AgS₅Sc₃ (space group C2/m) | ML-r2SCAN+rVV10 | elastic tensor component C44 27 GPa